Machine-learning estimates, not calculations

Formula; Functional; Work of separation [J m-2]
rock-salt KF (100) on rhombohedral KLaS2 (0001); ML-estimated r2SCAN+rVV10; 0.3
C49 ZrSi2 (001) on B2 HoRh (100); ML-estimated r2SCAN+rVV10; 4.1